formula; space group; system; functional; result
triclinic TiSi3O9; P-1; absolute temperature 300 K; ML-DFT-r2SCAN; isotopically pure lattice thermal conductivity 6.0 W/(m K)
tetragonal RbKMgBr4; I4mm; -; ML-r2SCAN+rVV10; predicted band gap 4.45 eV